Machine-learning estimates for possibly hypothetical materials (not first-principles results)

Calculations on amorphous Si18.1Mg10.8La9.6O61.5 with ML-r2SCAN with HSE06's shift (remark: a learned potential made the glass; this method failed a lab check) yield an estimated Tauc band gap of 6.45 eV.
Calculations on amorphous GeAsTeSe (atomic ratio Ge:As:Te:Se = 48:25:5:22) with ML-r2SCAN with HSE06's shift (remark: a learned potential made the glass; this method failed a lab check) yield an estimated Tauc band gap of 0.52 eV.
With ML-r2SCAN with HSE06's shift, we obtain for amorphous Hf21.8La11.4Al3.7O56.8N6.3 (remark: a learned potential made the glass; this method failed a lab check) an estimated Tauc band gap of 4.32 eV.
Calculations on amorphous Ti22.6Hf8.8Al2.4O66.3 with ML-r2SCAN with HSE06's shift (remark: a learned potential made the glass; this method failed a lab check) yield an estimated Tauc band gap of 4.12 eV.
With ML-r2SCAN with HSE06's shift, we obtain for amorphous SnAsTeSe (atomic ratio Sn:As:Te:Se = 7:4:5:84) (remark: a learned potential made the glass; this method failed a lab check) an estimated Tauc band gap of 1.26 eV.
With ML-r2SCAN with HSE06's shift, we obtain for amorphous Ga30Sn20Se50 (remark: a learned potential made the glass; this method failed a lab check) an estimated Tauc band gap of 1.10 eV.
With ML-r2SCAN with HSE06's shift, we obtain for amorphous Hf15.6Ta14.1Sc1.6O68.8 (remark: a learned potential made the glass; this method failed a lab check) an estimated Tauc band gap of 4.87 eV.
Calculations on amorphous Al22.5Si8.7Nb5.1O63.8 with ML-r2SCAN with HSE06's shift (remark: a learned potential made the glass; this method failed a lab check) yield an estimated Tauc band gap of 4.57 eV.
Calculations on amorphous Si23.7Zr11.8Bi4.2Ca2.5O13.3N44.4 with ML-r2SCAN with HSE06's shift (remark: a learned potential made the glass; this method failed a lab check) yield an estimated Tauc band gap of 3.23 eV.
With ML-r2SCAN with HSE06's shift, we obtain for amorphous AlSnAsSe (atomic ratio Al:Sn:As:Se = 16:10:19:55) (remark: a learned potential made the glass; this method failed a lab check) an estimated Tauc band gap of 1.51 eV.
Calculations on amorphous AsTeS (atomic ratio As:Te:S = 21:46:33) with ML-r2SCAN with HSE06's shift (remark: a learned potential made the glass; this method failed a lab check) yield an estimated Tauc band gap of 0.80 eV.
With ML-r2SCAN with HSE06's shift, we obtain for amorphous Ta24.6Ti3In2.1O70.4 (remark: a learned potential made the glass; this method failed a lab check) an estimated Tauc band gap of 4.50 eV.
With ML-r2SCAN with HSE06's shift, we obtain for amorphous Co77Zr16Pb7 oxide (remark: a learned potential made the glass; this method failed a lab check) an estimated Tauc band gap of 3.70 eV.
Calculations on amorphous Si34.1Mg5.6O33.2N27.1 with ML-r2SCAN with HSE06's shift (remark: a learned potential made the glass; this method failed a lab check) yield an estimated Tauc band gap of 5.23 eV.
With ML-r2SCAN with HSE06's shift, we obtain for amorphous Ta42Hf27Si24Al7 oxide (remark: a learned potential made the glass; this method failed a lab check) an estimated Tauc band gap of 5.01 eV.
Calculations on amorphous GeAsTeSe (atomic ratio Ge:As:Te:Se = 28:18:7:47) with ML-r2SCAN with HSE06's shift (remark: a learned potential made the glass; this method failed a lab check) yield an estimated Tauc band gap of 1.18 eV.
With ML-r2SCAN with HSE06's shift, we obtain for amorphous GeSbPSe (atomic ratio Ge:Sb:P:Se = 27:5:36:32) (remark: a learned potential made the glass; this method failed a lab check) an estimated Tauc band gap of 0.94 eV.
With ML-r2SCAN with HSE06's shift, we obtain for amorphous Al37Si4.1O49.5N9.4 (remark: a learned potential made the glass; this method failed a lab check) an estimated Tauc band gap of 5.12 eV.
Calculations on amorphous Ti16.5Y12.1Al8.1O63.3 with ML-r2SCAN with HSE06's shift (remark: a learned potential made the glass; this method failed a lab check) yield an estimated Tauc band gap of 4.38 eV.
With ML-r2SCAN with HSE06's shift, we obtain for amorphous Si37.9B3Ba1.7O8.6N48.8 (remark: a learned potential made the glass; this method failed a lab check) an estimated Tauc band gap of 4.50 eV.
With ML-r2SCAN with HSE06's shift, we obtain for amorphous Ga50S31Se19 (remark: a learned potential made the glass; this method failed a lab check) an estimated Tauc band gap of 1.86 eV.
Calculations on amorphous Ge15.4Si14.7Ca4.9O65 with ML-r2SCAN with HSE06's shift (remark: a learned potential made the glass; this method failed a lab check) yield an estimated Tauc band gap of 5.21 eV.
Calculations on amorphous La21.8Si12.2Hf3O63 with ML-r2SCAN with HSE06's shift (remark: a learned potential made the glass; this method failed a lab check) yield an estimated Tauc band gap of 5.80 eV.
Calculations on amorphous Al38.1B6.2O34N21.7 with ML-r2SCAN with HSE06's shift (remark: a learned potential made the glass; this method failed a lab check) yield an estimated Tauc band gap of 4.68 eV.